Properties predicted by machine learning for possibly hypothetical materials (not simulated directly)

Formula  Symmetry  Case  Theory  Remark  Result
HfSbAsON4  P21/c  -  ML-DFT (r2SCAN)  -  heat of formation -0.72 eV atom⁻¹
CoGaAl2  F-43m  -  ML-DFT (r2SCAN)  -  heat of formation -0.15 eV atom⁻¹
tetragonal Sr$_{6}$In$_{18}$Co$_{2}$NiPd$_{9}$  I$\bar{4}$m2  -  ML-DFT (r2SCAN)  -  Drude plasma frequency 2.83 eV
Ti$_{2}$AlN/CdTe (001) metal-semiconductor junction  -  -  ML-r2SCAN with HSE06 band edges  this method failed a lab check  n-type SBH 0.35 eV
junction between MgTe and CdMgTe (Cd fraction 0.6875), (001) orientation, at the in-plane lattice constant of CdTe  -  -  ML-HSE06 + SOC  this method failed a lab check  valence band lineup (MgTe measured from Cd$_{0.6875}$Mg$_{0.3125}$Te) -0.46 eV
amorphous Sr40Al39Si21 oxide  -  -  ML-r2SCAN with HSE06's shift  a learned potential made the glass; this method failed a lab check  estimated optical band gap E$_{g}$ from the Tauc plot 5.50 eV
a-Al$_{0.76}$Ca$_{0.13}$Si$_{0.11}$O$_{x}$N$_{y}$ (N/(N+O) = 0.17)  -  -  ML-DFT (r2SCAN)  a learned potential made the glass  static k value 9.1
Sc$_{5}$Sn$_{3}$/AlN (0001) metal-semiconductor junction  -  -  ML-DFT (r2SCAN)  -  interface energy E$_{int}$ 1.51 J/m2
orthorhombic MoZnB  Cmcm  -  ML-DFT (r2SCAN)  -  estimated E$_{g}$ 0.00 eV
monoclinic Sr$_{3}$Ge$_{2}$As$_{4}$  P2/m  -  ML-DFT (r2SCAN)  -  heat of formation -0.94 eV atom⁻¹
amorphous Si63B28Sr9 oxide  -  -  ML-r2SCAN+rVV10  a learned potential made the glass  mass density 2.38 g/cm³
a-Se$_{94}$W$_{6}$  -  -  ML-r2SCAN+rVV10  a learned potential made the glass  mass density 4.37 g/cm³
AlF$_{3}$ (0001)/Te$_{2}$O$_{5}$ (001) stack, coincidence cell 3  -  -  ML-r2SCAN+rVV10 with HSE06 band edges  -  valence band lineup (AlF$_{3}$ measured from Te$_{2}$O$_{5}$) -3.01 eV
tetragonal LaSbSe  P4/nmm  (111) slab  ML-DFT (r2SCAN)  -  specific surface energy 0.56 J/m2
AlF$_{3}$ (01$\bar{1}$2)/Al$_{4}$SiC$_{4}$ (10$\bar{1}$0) stack  -  -  ML-r2SCAN+rVV10 with HSE06 band edges  -  valence band lineup (AlF$_{3}$ measured from Al$_{4}$SiC$_{4}$) -6.55 eV
Au on BAs(001)  -  -  ML-DFT (r2SCAN)  -  interface energy E$_{int}$ 0.62 J/m2